Properties predicted by machine learning (not simulated directly).

Task: estimate the ML-r²SCAN shifted to the HSE06 gap result for Ta2Mg3Li6O11 [Pmma, no. 51].
Answer: photovoltaic efficiency limit of a 0.5 μm film from direct optical transitions 0.1 %

Task: estimate the ML-r²SCAN shifted to the HSE06 gap result for RbClO4 [Pnma].
Answer: photovoltaic efficiency limit of a 0.5 μm film from direct optical transitions 0.0 %

Task: estimate the ML-r²SCAN shifted to the HSE06 gap result for PdAsF5 [P-1, no. 2].
Answer: photovoltaic efficiency limit of a 0.5 μm film from direct optical transitions 1.4 %

Q: What does ML-r²SCAN shifted to the HSE06 gap give for Li2SrSe2 [I4/mmm, no. 139]?
A: The photovoltaic efficiency limit of a 0.5 μm film from direct optical transitions is 1.2 %.

Q: What does ML-r²SCAN+rVV10 shifted to the HSE06 gap give for Si18H26Cl2N2 [P-1, no. 2]?
A: The photovoltaic efficiency limit of a 0.5 μm film from direct optical transitions is 2.1 %.

Task: estimate the ML-r²SCAN shifted to the HSE06 gap result for Nb2Sr3Na6O11 [Pmma, no. 51].
Answer: photovoltaic efficiency limit of a 0.5 μm film from direct optical transitions 0.0 %

Task: estimate the ML-r²SCAN+rVV10 shifted to the HSE06 gap result for Al2Hg2Te4S [P-3m1, no. 164].
Answer: photovoltaic efficiency limit of a 0.5 μm film from direct optical transitions 19.4 %

Q: What does ML-r²SCAN+rVV10 shifted to the HSE06 gap give for N16H8O10Sc2 [I4122, no. 98]?
A: The photovoltaic efficiency limit of a 0.5 μm film from direct optical transitions is 4.0 %.

Q: What does ML-r²SCAN+rVV10 shifted to the HSE06 gap give for In2Ba3As4 [Pnnm, no. 58]?
A: The photovoltaic efficiency limit of a 0.5 μm film from direct optical transitions is 22.4 %.

Task: estimate the ML-r²SCAN shifted to the HSE06 gap result for K6Pb2O7 [P-1].
Answer: photovoltaic efficiency limit of a 0.5 μm film from direct optical transitions 5.2 %

Q: What does ML-r²SCAN+rVV10 shifted to the HSE06 gap give for TiRbCsS3 [C2/m, no. 12]?
A: The photovoltaic efficiency limit of a 0.5 μm film from direct optical transitions is 5.1 %.

Task: estimate the ML-r²SCAN shifted to the HSE06 gap result for CaB2O4 [R3c, no. 161].
Answer: photovoltaic efficiency limit of a 0.5 μm film from direct optical transitions 0.0 %